Properties predicted by machine learning for real and hypothetical materials (not calculations):

Calculations on the Au host with Pt solute at T = 450 K with ML-r2SCAN yield a grain boundary segregation free energy of -0.1 eV.
With ML-r2SCAN, we obtain for orthorhombic VC6 in Cmcm a bulk resistivity at room temperature of 22 μΩ-cm.
With ML-r2SCAN+rVV10, we obtain for tetragonal GdHg4Te3 in I4/mmm an intraband plasma frequency of 3.6 eV.
Calculations on a-La2O3-Al2O3-ZrO2 (36.1 mol% ZrO2 and 22.1 mol% Al2O3, balance La2O3) with ML-r2SCAN+rVV10 (remark: a learned potential made the glass) yield an elastic modulus (E) of 98 GPa.
With ML-r2SCAN, from the Fermi surface, we obtain for orthorhombic Mg2V3Cr4Mo6 in Pmmm a direction-averaged plasma frequency of 3.0 eV.
With ML-r2SCAN, we obtain for the (120) surface of BeMoN2 in Pbcm an ionization potential (IP) of 3.9 eV.
With ML-r2SCAN, we obtain for monoclinic Ag2Al2GeO6 in C2/m (remark: without LO-TO splitting) a top zone-centre optical mode of 752 cm-1.
Calculations on interstitial O in BaGa4O7 in Pmn21 with ML-DD-RSH-CAM (remark: further charges may be stable) yield a trap level E_t − E_v (0/+1) of 2.9 eV.
Calculations on triclinic K5Ce2Lu4USn2S17 in P-1 with ML-HSE06 yield a predicted E_g of 1.9 eV.
With ML-r2SCAN+rVV10, we obtain for R-3m RbTbSe2(10-11) on I4/mcm Ba3TiS5(001) (remark: this method failed a lab check) an ideal work of separation of 0.7 J/m².
Calculations on Im-3m Na(100) on Ibam Ca2ZnSb2(110) with ML-r2SCAN+rVV10 (remark: this method failed a lab check) yield an ideal work of separation of 0.6 J/m².
Calculations on monoclinic RaFe4O8 in Pc with ML-r2SCAN+U yield a bulk modulus of 96 GPa.
Calculations on the tetragonal BaHg3Po4(001) surface in I-42m with ML-PBEsol yield an E_vac − E_F of 4.6 eV.
With ML-r2SCAN, we obtain for orthorhombic Sc6Zn2Al in Immm a bulk modulus of 70 GPa.
With ML-r2SCAN+rVV10, we obtain for a Li(111) [Im-3m]/Pd3Sn(100) [Pm-3m] stack (remark: this method failed a lab check) an ideal work of separation of 2.9 J/m².
Calculations on tetragonal Sr2Fe4GaAs3 in P-4m2 with ML-r2SCAN yield an intraband plasma frequency of 1.5 eV.